Surrogate-model predictions

{"compound": "film of Tl (0001) on molybdenum disilicide-type WSi2 (001)", "method": "ML-r2SCAN+rVV10", "remark": "this method has passed no lab check, and failed one on pairs that react", "work of separation [J/m²]": 1.52}
{"compound": "P4/mmm MnPt(101) on Cmcm Y3Ge4(001)", "method": "ML-r2SCAN+rVV10", "work of separation [J/m²]": 2.49}
{"compound": "hexagonal Ho (10-11) on top of monoclinic Ni5Ge3 (110)", "method": "ML-r2SCAN+rVV10", "work of separation [J/m²]": 3.6}
{"compound": "C49 ZrSi2 (021) on top of orthorhombic V3B4 (001)", "method": "ML-r2SCAN+rVV10", "work of separation [J/m²]": 4.19}
{"compound": "body-centered cubic Nb (111) on top of cubic V3Ge (111)", "method": "ML-r2SCAN+rVV10", "work of separation [J/m²]": 4.42}
{"compound": "cubic Mo3Si (111) on top of rhombohedral Pt2Te3 (0001)", "method": "ML-r2SCAN+rVV10", "work of separation [J/m²]": 2.27}
{"compound": "Al(111) on BeO(11−20) (wurtzite structure)", "method": "ML-r2SCAN+rVV10", "remark": "this method failed a lab check: a work of adhesion's change between two substrates", "work of separation [J/m²]": 0.45}
{"compound": "CaF2-type NiSi2 (111) on top of rhombohedral Bi2Te2S (0001)", "method": "ML-r2SCAN+rVV10", "remark": "this method failed a lab check: work of separation", "work of separation [J/m²]": 0.42}
{"compound": "P4/mmm MnGa(001) on Cmce BaB2Se6(001)", "method": "ML-r2SCAN+rVV10", "remark": "this method failed a lab check: work of separation", "work of separation [J/m²]": 1.92}
{"compound": "Ni(001) on PtSi(111) (MnP structure)", "method": "ML-r2SCAN+rVV10", "remark": "this method has passed no lab check, and failed one on pairs that react", "work of separation [J/m²]": 3.75}
{"compound": "trigonal La2O2S (0001) on top of trigonal MgO2H2 (0001)", "method": "ML-r2SCAN+rVV10", "work of separation [J/m²]": 0.72}
{"compound": "body-centered cubic Li (110) on top of hexagonal close-packed Os (10-11)", "method": "ML-r2SCAN+rVV10", "work of separation [J/m²]": 3.08}
{"compound": "trigonal TiTe2 (0001) on top of cubic PrB6 (111)", "method": "ML-r2SCAN+rVV10", "work of separation [J/m²]": 0.51}
{"compound": "face-centered cubic Pb (100) on top of rhombohedral CdCN2 (01-12)", "method": "ML-r2SCAN+rVV10", "remark": "this method failed a lab check: work of separation", "work of separation [J/m²]": 0.46}
{"compound": "cubic GeTe (110) on top of tetragonal PrOCl (001)", "method": "ML-r2SCAN+rVV10", "work of separation [J/m²]": 0.28}
{"compound": "B1 NdTe (100) on top of Cu3Au-type HfIr3 (100)", "method": "ML-r2SCAN+rVV10", "work of separation [J/m²]": 3.06}
{"compound": "I41/amd Sn(110) on Immm RbO(013)", "method": "ML-r2SCAN+rVV10", "remark": "this method failed a lab check: work of separation", "work of separation [J/m²]": 0.34}
{"compound": "orthorhombic Ta5B6 (010) on top of D03-ordered Fe3Al (110)", "method": "ML-r2SCAN+rVV10", "work of separation [J/m²]": 5.7}
{"compound": "P-Ti3AlC (100) on top of cubic LaMg2 (100)", "method": "ML-r2SCAN+rVV10", "work of separation [J/m²]": 1.99}
{"compound": "cubic TiRu (110) on top of body-centered cubic V (100)", "method": "ML-r2SCAN+rVV10", "work of separation [J/m²]": 4.4}
{"compound": "B2 ThTe (100) on top of cubic ScPt3 (100)", "method": "ML-r2SCAN+rVV10", "work of separation [J/m²]": 5.7}
{"compound": "tetragonal NbPd3 (001) on top of cubic Laves phase LuIr2 (100)", "method": "ML-r2SCAN+rVV10", "work of separation [J/m²]": 5.14}
{"compound": "P63/mmc VP(10-10) on I41/amd TbPO4(110)", "method": "ML-r2SCAN+rVV10", "remark": "this method failed a lab check: work of separation", "work of separation [J/m²]": 0.59}
{"compound": "cubic ZnTe (111)B on top of rhombohedral RbPrSe2 (0001)", "method": "ML-r2SCAN+rVV10", "work of separation [J/m²]": 0.41}
{"compound": "tetragonal Ba2ZrO4 (001) on top of PbFCl-type LaSF (001)", "method": "ML-r2SCAN+rVV10", "work of separation [J/m²]": 0.67}
{"compound": "hexagonal YSi2 (10-11) on top of orthorhombic ScGe (010)", "method": "ML-r2SCAN+rVV10", "work of separation [J/m²]": 1.69}
{"compound": "monoclinic MoO2 (10-1) on top of hexagonal Ru (10-11)", "method": "ML-r2SCAN+rVV10", "work of separation [J/m²]": 2.78}
{"compound": "3C-Ag (100) on top of tetragonal ZnGeP2 (100)", "method": "ML-r2SCAN+rVV10", "remark": "this method failed a lab check: work of separation", "work of separation [J/m²]": 1.24}
{"compound": "tetragonal MoO2 (100) on top of C-type Lu2Si2O7 (010)", "method": "ML-r2SCAN+rVV10", "remark": "this method failed a lab check: work of separation", "work of separation [J/m²]": 0.92}
{"compound": "tetragonal BaNb4O6 (001) on top of AlB2-type YbSi2 (10-11)", "method": "ML-r2SCAN+rVV10", "work of separation [J/m²]": 1.21}
{"compound": "cubic CoAl (110) on top of monoclinic Pt5Se4 (001)", "method": "ML-r2SCAN+rVV10", "work of separation [J/m²]": 2.1}
{"compound": "rhombohedral NaInS2 (10-14) on top of tetragonal K2MgH4 (001)", "method": "ML-r2SCAN+rVV10", "work of separation [J/m²]": 0.55}